ML-r²SCAN with HSE06 band edges gives a substitutional S impurity at the F site in Zn2K3F7 in I4/mmm (remark: further charges may be stable) a transition level above valence band (0/-1) of 3.3 eV.
ML-r2SCAN meta-GGA gives Yb2Fe3Co2B7C in P1 an estimated band gap of 0.0 eV.